Estimates, from a fitted model

For each compound: ML-estimated elastic modulus E [GPa]; ML-estimated volume per atom [Å³ per atom]
Ag2S0.88Se0.12: 29, 19.3
Hf2N3Nb3Ti2: 280, 13.9
B4Fe2V: 410, 8.1
Cu3.66Fe0.34: 140, 11.9
Ti2.76Ta2.24AlC4: 350, 12.0
GeRh2Ru2: 260, 13.8
C9Hf2NV8: 410, 10.1
Zn0.909Ir0.091: 120, 14.6
Si0.198TaC0.792: 380, 12.0
dimolybdenum phosphide: 300, 14.1
Ba0.92Ni4Sb7.04Sn4.96: 110, 23
V2Yb: 70, 18.9
Hf2.5Ni2Sn0.5 (P42/mnm, no. 136): 180, 17.0
Ta0.85V0.15C: 514, 10.8
C3NSi2V2 (Fm-3m, no. 225): 370, 9.8
Al0.8Ni6.32W0.836Pd0.044: 240, 11.5
Hf5Si3: 240, 18.2
Ti0.81Cr0.19B2 (P6/mmm, no. 191): 551, 8.4
AsTa2: 230, 16.9
Mg2Ge0.06Si0.94: 110, 21
C5HfLaNbTaV: 350, 12.6
Bi2Li3: 37, 22
MnRh3: 300, 13.7
CMnPTi: 290, 11.3
Lu0.85Tb0.15: 68, 30
Eu0.05Tb1.95O3: 170, 15.4
Ti2AlC0.09N0.91: 280, 13.0
Dy2SnSe5: 79, 24
BeOs: 440, 10.8
CoGa2 (P6/mmm, no. 191): 180, 14.4
Fe0.45Rh3.55: 340, 13.7
Rb3AsF6: 23, 19.7